Surrogate-model predictions

Q: What does ML-r²SCAN+rVV10 give for Ca3SnO(110) covered by NdCuS2(001)?
A: The separation work is 1 J/m2.

Q: What does ML-r²SCAN+rVV10 give for P-3m1 SiTe2(0001) on F-43m BP(111)B (remark: this method failed a lab check: work of separation)?
A: The separation work is 0.68 J/m2.

Q: What does ML-r²SCAN+rVV10 give for the TiAl(101)–Sr-terminated SrZrO3(010) interface (remark: this method failed a lab check: a work of adhesion's change between two substrates)?
A: The ideal work of separation (W_sep) is 1.09 J/m2.

Task: estimate the ML-r²SCAN+rVV10 result for TaSe3(001) covered by Ta3B2(100).
Answer: separation work 2.11 J/m2

Task: estimate the ML-r²SCAN+rVV10 result for AlInN2(010) [wurtzite (10-10)] covered by TiGa3(001) (remark: this method failed a lab check: work of separation).
Answer: separation work 2.56 J/m2

Task: estimate the ML-r²SCAN+rVV10 result for RbMnF3(100) covered by Fe3Al(100) (remark: this method failed a lab check: work of separation).
Answer: separation work 1.8 J/m2

Q: What does ML-r²SCAN+rVV10 give for I-42m Ag2BaGeS4(110) on P-3m1 Li2CeP2(0001)?
A: The separation work is 0.82 J/m2.

Task: estimate the ML-r²SCAN+rVV10 result for InSb(110) covered by V(110) (remark: this method failed a lab check: work of separation).
Answer: separation work 2.19 J/m2

Task: estimate the ML-r²SCAN+rVV10 result for P63/mmc Ti(10-11) on P21/m TaSe3(10-1).
Answer: separation work 2.84 J/m2

Task: estimate the ML-r²SCAN+rVV10 result for ZrS3(001) covered by Cs2S(100).
Answer: separation work 0.4 J/m2

Q: What does ML-r²SCAN+rVV10 give for triclinic HfZrO4(110) [baddeleyite (110)] covered by AlTi4N3(0001) (remark: this method failed a lab check: work of separation)?
A: The separation work is 2.43 J/m2.

Task: estimate the ML-r²SCAN+rVV10 result for AlSb(110) covered by Ca4Bi2O(001).
Answer: separation work 0.44 J/m2

Task: estimate the ML-r²SCAN+rVV10 result for TlBr(110) covered by RhSi(100) (remark: this method failed a lab check: work of separation).
Answer: separation work 0.71 J/m2

Q: What does ML-r²SCAN+rVV10 give for the TiN(001)–S-terminated Ti2SC(0001) interface (remark: this method has passed no lab check, and failed one on pairs that react)?
A: The ideal work of separation (W_sep) is 1.58 J/m2.

Task: estimate the ML-r²SCAN+rVV10 result for tetragonal ZrO2(100) covered by YAg(100) (remark: this method failed a lab check: work of separation).
Answer: separation work 2.47 J/m2

Task: estimate the ML-r²SCAN+rVV10 result for SrTiN2(001) covered by AlInN2(010) [wurtzite (10-10)].
Answer: separation work 1.03 J/m2

Task: estimate the ML-r²SCAN+rVV10 result for WSe2(0001) covered by Na(100) (remark: this method failed a lab check: work of separation).
Answer: separation work 0.55 J/m2

Task: estimate the ML-r²SCAN+rVV10 result for SrO(100) covered by TbAs(100) (remark: this method failed a lab check: work of separation).
Answer: separation work 0.63 J/m2

Q: What does ML-r²SCAN+rVV10 give for Nb2C(100) covered by Sn(101)?
A: The separation work is 2.96 J/m2.

Task: estimate the ML-r²SCAN+rVV10 result for VB(111) covered by HfC(100).
Answer: separation work 3.72 J/m2

Q: What does ML-r²SCAN+rVV10 give for P63/mmc Ti3AlC2(0001) on Pm-3m ScPt(110)?
A: The separation work is 3.44 J/m2.

Q: What does ML-r²SCAN+rVV10 give for TlBiS2(10-11) covered by In(001) (remark: this method failed a lab check: work of separation)?
A: The separation work is 0.62 J/m2.

Task: estimate the ML-r²SCAN+rVV10 result for ThIr5(0001) covered by NbIr3(100).
Answer: separation work 6.02 J/m2

Task: estimate the ML-r²SCAN+rVV10 result for Fm-3m Ir(100) on Cmc21 Bi2SiO5(100) (remark: this method failed a lab check: work of separation).
Answer: separation work 2.38 J/m2

Q: What does ML-r²SCAN+rVV10 give for V2GaC(0001) covered by RuAl(111)?
A: The separation work is 5.29 J/m2.

Q: What does ML-r²SCAN+rVV10 give for LaSeF(0001) covered by TmAu(111) (remark: this method failed a lab check: work of separation)?
A: The separation work is 1.73 J/m2.

Q: What does ML-r²SCAN+rVV10 give for SrS2(001) covered by BaS(100)?
A: The separation work is 0.4 J/m2.

Q: What does ML-r²SCAN+rVV10 give for RbHgF3(100) covered by ZrSiO4(110)?
A: The separation work is 1.74 J/m2.

Task: estimate the ML-r²SCAN+rVV10 result for CaTiO3(100) covered by LaMg3(110) (remark: this method failed a lab check: work of separation).
Answer: separation work 1.84 J/m2

Q: What does ML-r²SCAN+rVV10 give for BaMg2Sb2(0001) covered by Pt2Ge(10-10) (remark: this method failed a lab check: work of separation)?
A: The separation work is 1.95 J/m2.

Q: What does ML-r²SCAN+rVV10 give for P-3m1 CaMg2Bi2(0001) on F-43m BeTe(110)?
A: The separation work is 0.47 J/m2.

Task: estimate the ML-r²SCAN+rVV10 result for Mo5Si3(110) covered by W2B(211).
Answer: separation work 4.88 J/m2